Q: What does ML-r²SCAN+rVV10 give for amorphous zirconium niobium tin oxide (Nb/(Zr+Nb+Sn) = 0.17, Sn/(Zr+Nb+Sn) = 0.08) (remark: a learned potential made the glass)?
A: The formation energy is -3.37 eV atom⁻¹.

Q: What does ML-DFT-r2SCAN give for the (010) surface of AgBiO2 (Pna21) (from the bulk band edges)?
A: The E_vac − E_VBM is 5.19 eV.

Task: estimate the ML-DFT-r2SCAN result for a neutral missing S atom in Ta6Nb3Te2S3 (P21/m, monoclinic) (S-rich conditions).
Answer: formation energy E_f 3.26 eV

Task: estimate the ML-DFT-HSE06 result for a (101)-oriented CaGeP2 surface (I-42d, tetragonal) (from the bulk band edges).
Answer: E_vac − E_VBM 3.91 eV

Q: What does ML-DFT-HSE06 give for Cu2ZnSiSe2S2 (C2, monoclinic)?
A: The estimated bandgap energy is 2.14 eV.

Task: estimate the ML-r²SCAN+rVV10 with HSE06 band edges result for Cl at the Se position in RbBSe3 (P21/c, monoclinic) (remark: further charges may be stable).
Answer: acceptor level (0/−) above E_v 1.09 eV

Task: estimate the ML-HSE06 + spin-orbit coupling result for the InAs1−xPx (x = 0.6875)/In0.375Al0.375Ga0.25As heterojunction, (001) orientation, at the in-plane lattice constant of InP (remark: this method failed a lab check).
Answer: conduction-band edge of In0.375Al0.375Ga0.25As above that of InAs0.3125P0.6875 0.25 eV

Task: estimate the ML-HSE06 + spin-orbit coupling result for the InxGa1−xN (x = 0.125)/InxGa1−xN (x = 0.0625) heterojunction, (0001) orientation, at the in-plane lattice constant of ZnO (remark: this method failed a lab check).
Answer: valence-band edge of In0.125Ga0.875N above that of In0.0625Ga0.9375N 0.05 eV

Task: estimate the ML-r²SCAN+rVV10 result for a-B0.961C0.039:H (24 at.% H, 2.500 g/cc) (remark: a learned potential made the glass).
Answer: Young's modulus E 403 GPa

Task: estimate the ML-DFT-r2SCAN result for GaN (000-1) with a LaS overlayer.
Answer: interfacial energy 1.33 J/m²

Q: What does ML-r²SCAN+rVV10 give for ordered Zn0.5Cd0.25Hg0.25SnP2 (I-4m2, tetragonal)?
A: The κ_L (avg., isotopically pure, 300 K, r2SCAN-BTE) is 8.0 W/m·K.

Task: estimate the ML-DFT-r2SCAN result for Cu as a dilute alloying solute in Mn (Im-3m, cubic).
Answer: heat of solution ΔH_sol from the pure element 0.10 eV